Machine-learning estimates, not calculations

According to ML-estimated r2SCAN+rVV10, Fd-3m ZnGa2O4(111) on Cmcm InVO4(010) has an interface separation energy of 1.18 J m⁻².

According to ML-estimated r2SCAN+rVV10, an Immm Sr2PdO3 (001)/Fm-3m Li3Sb (111) junction has an interface separation energy of 1.34 J m⁻².

According to ML-estimated r2SCAN+rVV10, a Fm-3m Pt (111)/Fdd2 PdF4 (100) junction (remark: this method failed a lab check: work of separation) has an interface separation energy of 2.1 J m⁻².

At the ML-estimated r2SCAN+rVV10 level, I41/a BaWO4(101) on R-3m GeSb2Te4(0001) shows an interface separation energy of 0.27 J m⁻².

At the ML-estimated r2SCAN+rVV10 level, a Pnma TiSi (001)/Fdd2 Y3Ge5 (010) junction shows an interface separation energy of 1.76 J m⁻².

At the ML-estimated r2SCAN+rVV10 level, a Pm-3m LuPd (100)/Pm-3m Ca3SnO (100) junction (remark: this method failed a lab check: work of separation) shows an interface separation energy of 1.33 J m⁻².

At the ML-estimated r2SCAN+rVV10 level, a R-3m Bi (0001)/R3m InSe (0001) junction (remark: this method failed a lab check: work of separation) shows an interface separation energy of 0.26 J m⁻².

At the ML-estimated r2SCAN+rVV10 level, Cu(111) on YSi(010) (CrB structure) (remark: this method has passed no lab check, and failed one on pairs that react) shows a work of interfacial separation per unit area of 2.33 J m⁻².